# Estimates from a network trained on simulations for possibly hypothetical materials

Within ML-r2SCAN, against HSE06's band edges, a P interstitial defect in monoclinic MgSiO3 (P21/c) is found to have a depth ΔE of the deepest defect level from the closer of E_c and E_v of 3.16 eV.
amorphous Si52Zr28B20 oxynitride with 16% N was studied in ML-r2SCAN with HSE06's shift (remark: a learned potential made the glass; this method failed a lab check), where its n (λ = 633 nm) equals 1.768.
SbGdO4 (I41/amd) was studied in ML-r²SCAN, where its phonon zero-point energy E_ZP equals 65.1 meV per atom.
Within ML-r²SCAN, Mg2Co3Ti (R-3m) is found to have an intensity reflection coefficient at 550 nm of 56.7 %.